Surrogate-model predictions

Within ML-estimated r2SCAN+rVV10, a Fe(110) [Im-3m]/PtSb(10-10) [P6_3/mmc] junction is found to have a work of separation W_sep of 2.53 J/m2.

Within ML-estimated r2SCAN+rVV10, a V2C(010) [Pbcn]/CuInS2(101) [I-42d] junction (remark: this method failed a lab check: work of separation) is found to have a work of separation W_sep of 2.66 J/m2.

an YAg(100) [Pm-3m]/SrZrO3(100) [Pm-3m] junction was studied in ML-estimated r2SCAN+rVV10 (remark: this method failed a lab check: work of separation), where its work of separation W_sep equals 2.09 J/m2.

a LaPd3(110) [Pm-3m]/OsAs2(101) [Pnnm] junction was studied in ML-estimated r2SCAN+rVV10 (remark: this method failed a lab check: work of separation), where its work of separation W_sep equals 2.6 J/m2.

Within ML-estimated r2SCAN+rVV10, P-6m2 WC(10-11) on P6/mmm NbB2(0001) is found to have a work of separation W_sep of 5.61 J/m2.

a CrB4(101) [Pnnm]/YPd3(110) [Pm-3m] junction was studied in ML-estimated r2SCAN+rVV10, where its work of separation W_sep equals 3.14 J/m2.

Within ML-estimated r2SCAN+rVV10, an In(101) [I4/mmm]/TaNi2(110) [I4/mmm] junction is found to have a work of separation W_sep of 2.6 J/m2.

Within ML-estimated r2SCAN+rVV10, a PbTe(100) [Fm-3m]/ZnS(110) [F-43m] junction is found to have a work of separation W_sep of 0.31 J/m2.

P-6m2 MoC(11-20) on Fd-3m LiGa(111) was studied in ML-estimated r2SCAN+rVV10, where its work of separation W_sep equals 2.21 J/m2.

Within ML-estimated r2SCAN+rVV10, a LaMg(110) [Pm-3m]/LaRh2(110) [Fd-3m] junction is found to have a work of separation W_sep of 2.93 J/m2.

P42/mnm TaO2(100) on Pmn21 Ag3AsS4(010) was studied in ML-estimated r2SCAN+rVV10 (remark: this method failed a lab check: work of separation), where its work of separation W_sep equals 0.98 J/m2.

a Sr2NBr(10-14) [R-3m]/LaSeF(10-10) [P6_3/mmc] junction was studied in ML-estimated r2SCAN+rVV10, where its work of separation W_sep equals 0.75 J/m2.

Within ML-estimated r2SCAN+rVV10, a CoSi2(110) [Fm-3m]/AgInTe2(110) [I-42d] junction (remark: this method failed a lab check: work of separation) is found to have a work of separation W_sep of 1.31 J/m2.

Within ML-estimated r2SCAN+rVV10, a NaErS2(10-14) [R-3m]/CoAsS(010) [Pca2_1] junction is found to have a work of separation W_sep of 0.78 J/m2.

a LiI(100) [Fm-3m]/BiSe2(100) [C2/m] junction was studied in ML-estimated r2SCAN+rVV10, where its work of separation W_sep equals 0.3 J/m2.

Within ML-estimated r2SCAN+rVV10, a TbHg(100) [Pm-3m]/Si(100) [Fd-3m] junction (remark: this method failed a lab check: work of separation) is found to have a work of separation W_sep of 3.22 J/m2.

Within ML-estimated r2SCAN+rVV10, a PtGe2(110) [Pnnm]/MnGa(001) [P4/mmm] junction is found to have a work of separation W_sep of 2.84 J/m2.

Within ML-estimated r2SCAN+rVV10, Fm-3m Al(111) on P6/mmm ZrB2(11-20) is found to have a work of separation W_sep of 3.27 J/m2.

Within ML-estimated r2SCAN+rVV10, a PtGe2(110) [Pnnm]/TiAl(101) [P4/mmm] junction is found to have a work of separation W_sep of 2.37 J/m2.

Within ML-estimated r2SCAN+rVV10, a CuAu(001) [P4/mmm]/GaF3(10-14) [R-3c] junction (remark: this method failed a lab check: work of separation) is found to have a work of separation W_sep of 1.11 J/m2.

a V3B2(100) [P4/mbm]/La2Si2O7(001) [P2_1/c] junction was studied in ML-estimated r2SCAN+rVV10 (remark: this method failed a lab check: work of separation), where its work of separation W_sep equals 1.91 J/m2.

Within ML-estimated r2SCAN+rVV10, the Sc(0001)–B-terminated ScB2(11−21) interface (remark: this method has passed no lab check, and failed one on pairs that react) is found to have a work of separation W_sep of 4.67 J/m2.

Within ML-estimated r2SCAN+rVV10, a Li2Te(110) [Fm-3m]/Ag2O(110) [Pn-3m] junction is found to have a work of separation W_sep of 1.21 J/m2.

Within ML-estimated r2SCAN+rVV10, an YMg(110) [Pm-3m]/RuTe2(100) [Pa-3] junction (remark: this method failed a lab check: work of separation) is found to have a work of separation W_sep of 2.31 J/m2.

Within ML-estimated r2SCAN+rVV10, R-3m Pt3Te4(0001) on P63/mmc NiSb(10-10) is found to have a work of separation W_sep of 0.55 J/m2.

a MoSi2(110) [I4/mmm]/TaAs(101) [I4_1md] junction was studied in ML-estimated r2SCAN+rVV10, where its work of separation W_sep equals 2.89 J/m2.

Within ML-estimated r2SCAN+rVV10, Fm-3m Al(100) on Fm-3m LaTe(100) is found to have a work of separation W_sep of 1.23 J/m2.

Within ML-estimated r2SCAN+rVV10, a CuInSe2(110) [I-42d]/LaOF(100) [P4/nmm] junction is found to have a work of separation W_sep of 1.11 J/m2.

Within ML-estimated r2SCAN+rVV10, P63/mcm Hf5Si3(10-11) on Cmcm YGe(010) is found to have a work of separation W_sep of 2.62 J/m2.

a CuTe(001) [Pmmn]/PtSi(011) [Pnma] junction was studied in ML-estimated r2SCAN+rVV10, where its work of separation W_sep equals 0.62 J/m2.

a Nb2AlC(0001) [P6_3/mmc]/ZrSiSe(001) [P4/nmm] junction was studied in ML-estimated r2SCAN+rVV10, where its work of separation W_sep equals 2.74 J/m2.

a Na(110) [Im-3m]/Ti2C(111) [Fd-3m] junction was studied in ML-estimated r2SCAN+rVV10, where its work of separation W_sep equals 1.34 J/m2.